Estimates, from a fitted model

Each compound, then its ML-estimated volume per atom [Å³]
In₀.₀₆₄₅Ga₀.₃₆₅₅Cu₀.₄₆₅Ge₀.₅₆₅S₂ = 20.8
Ho₇Te₂Au₁.₉Pd₀.₁ = 26.8
La3RuS7 = 22.6
Bi3Cu9(OH)19Cl8 = 11.88
C₇H₅Br₀.₉₉I₀.₀₁ClNO₂ = 12.37
Sr₂CsS₃ = 30.7
SiGePt₆ = 14.71
MnCoMo2O8 = 13.79